chalcopyrite BeGeAs2, germanium antisite on the arsenic site (Ge(As))
functional: ML-r²SCAN with HSE06 band edges
remark: further charges may be stable
(+/0) thermodynamic transition level above the valence band edge: 0.01 eV

C9H20Br5N (#82)
functional: ML-HSE06
estimated E_gap: 3.69 eV

amorphous NdPO4 on GaN
functional: ML-r²SCAN with hybrid band edges
remark: a learned potential made the glass; this method failed a lab check; 4f levels left out
CBM of the insulator relative to the semiconductor: 3.32 eV

orthorhombic LaGaO3(110) grown on trigonal CaCd2P2(0001)
functional: ML-r²SCAN+rVV10 with HSE06 band edges
VBM of the film relative to the substrate: -3.29 eV

La0.5Bi0.5Al0.75Sc0.25O3/Ba0.5Pb0.5ZrO3 on KTaO3(001)
functional: an ML model of a dielectric-dependent hybrid with spin–orbit coupling
remark: this method failed a lab check
CBM of the second layer relative to the first layer: 0.15 eV

Li9MnSnPt8 (#2)
functional: ML-PBEsol
ρ(300 K): 17.9 uOhm cm

Cs3RbZn2Pb2F12 (#82)
functional: ML-r2SCAN
remark: without LO-TO splitting
ω_max(Γ): 432 cm^-1

hexagonal C(0001)/cubic AgCl(100) Schottky contact
functional: ML-r²SCAN+rVV10 with HSE06 band edges
remark: this method failed a lab check
Schottky barrier height for electrons: 0.99 eV

tantalum ditelluride (TaTe2) (#194), tellurium vacancy hopping, ion charge: -2, path: the easiest
functional: ML-r²SCAN+rVV10 on a learned potential's paths
E_mig: 1.38 eV

amorphous Al2O3/SiO2/TiO2-doped MgO (8.7 mol% Al2O3, 5.4 mol% SiO2 and 5.4 mol% TiO2)
functional: ML-r2SCAN
remark: a learned potential made the glass
form. energy: -2.90 eV per atom

amorphous Bi20As19Te61
functional: ML-r²SCAN+rVV10
remark: a learned potential made the glass
E-modulus: 20.9 GPa

amorphous Te59Al41 oxynitride with 47% N
functional: ML-r2SCAN
remark: a learned potential made the glass
zero-frequency dielectric constant: 15.9

In0.5Ga0.5As0.0625Sb0.9375/In0.0625Al0.9375As0.375Sb0.625 on In0.375Al0.625Sb(110)
functional: ML-HSE06 with spin–orbit coupling
remark: this method failed a lab check
VBM of the first layer relative to the second layer: 0.41 eV

Mn2ScO6 (0001) surface (#156)
functional: ML-r²SCAN+rVV10
work function: 7.14 eV

Li2CeS3 (#12), for T = 300 K
functional: ML-r2SCAN
κL (isotopically pure): 1.45 W/m-K

LaSc3Ge4O14 (#80)
functional: ML-r²SCAN+rVV10
hole mass: 4.1 m_e

Ni2Se3O8 (#15)
functional: ML-r²SCAN+U
ΔHf: -1.02 eV per atom

amorphous Si68Sr32 oxynitride with 40% N
functional: an ML model of a learned potential
density: 3.35 g cm⁻³

U35Pd9Rh6 (Pma2)
functional: ML-r2SCAN
ΔHf: -0.27 eV per atom

amorphous SiO2-Al2O3-Y2O3-TiO2 (10.7 mol% Al2O3, 10.7 mol% TiO2 and 8.3 mol% Y2O3, balance SiO2)
functional: ML-r2SCAN
remark: a learned potential made the glass
zero-frequency dielectric constant: 6.95

fcc Cu(111)/cubic BeSe(110) stack
functional: ML-r²SCAN+rVV10
remark: this method failed a lab check
ideal work of separation: 0.92 J m-2

amorphous Ge0.4P0.6
functional: ML-r²SCAN+rVV10
remark: a learned potential made the glass
energy of formation from the elements: 0.04 eV per atom

tetragonal Ta2Se(001)/tetragonal SnO2(110) Schottky contact, coincidence cell 2
functional: ML-r²SCAN+rVV10 with HSE06 band edges
remark: this method failed a lab check
Schottky barrier height for electrons: -0.37 eV

Ba9Y2O12 (#164)
functional: ML-DD-r²SCANH with spin-orbit coupling
estimated E_gap: 4.61 eV

Ta2CrN2 (#123)
functional: ML-r2SCAN
estimated E_gap: 0.00 eV

InSbOS2 (#62)
functional: ML-r2SCAN
me*: 0.41 m_e

FeCoAs (#216), Co and As on each other's sites, charge: 0
functional: ML-r2SCAN
energy required to interchange two atoms on nearby lattice sites: 2.60 eV

strontium metavanadate (SrV2O6) (#15)
functional: ML-r2SCAN
ε(0): 6.9

VW4Mo3 (#71)
functional: ML-r2SCAN
ΔHf: -0.06 eV per atom

K3Na2SnAs3 (P1), at 300 K
functional: ML-r²SCAN+rVV10
κL (isotopically pure): 0.78 W/m-K

La3Al2Bi7Pd18 (#44)
functional: ML-r²SCAN+rVV10
modulus of rigidity: 30.7 GPa

Pt4ZnSi3 (Pm)
functional: ML-r2SCAN
ωp: 4.50 eV